Estimates for ideal, clean interfaces

P63/mmc Zr(10-11) on P63/mcm Sc5Si3(10-10); surrogate r2SCAN+rVV10; work of separation: 3.19 J/m2
P6/mmm HfB2(10-11) on I-42m V3S(100); surrogate r2SCAN+rVV10; work of separation: 3.84 J/m2
TiSe(10-10) on LuIr2(110); surrogate r2SCAN+rVV10; work of separation: 2.84 J/m2
C2/m Ta2Te3(20-1) on P6/mmm LaCu2(10-11); surrogate r2SCAN+rVV10; work of separation: 1.16 J/m2
LaPt2(110) on GaP(110); surrogate r2SCAN+rVV10 (remark: this method failed a lab check: work of separation); work of separation: 2.11 J/m2
Pnnm Zr2Se(100) on Im-3m Nb(110); surrogate r2SCAN+rVV10; work of separation: 2.89 J/m2
Sc5Ge3(10-10) on AgBr(110); surrogate r2SCAN+rVV10 (remark: this method failed a lab check: work of separation); work of separation: 2.17 J/m2
P6/mmm NbB2(10-11) on I4/mmm Bi2O2Te(112); surrogate r2SCAN+rVV10 (remark: this method failed a lab check: work of separation); work of separation: 0.98 J/m2
β-W(100) on Nb3Se4(10-10); surrogate r2SCAN+rVV10; work of separation: 2.65 J/m2
La(001) in contact with anti-rutile-type Ti2N(110); surrogate r2SCAN+rVV10 (remark: this method has passed no lab check, and failed one on pairs that react); work of separation: 2.47 J/m2
Pd3P2S8(0001) on TiS2(0001); surrogate r2SCAN+rVV10; work of separation: 0.14 J/m2
CuAu(101) in contact with TiO2(100) (rutile type); surrogate r2SCAN+rVV10 (remark: this method failed a lab check: a work of adhesion's change between two substrates); work of separation: 0.68 J/m2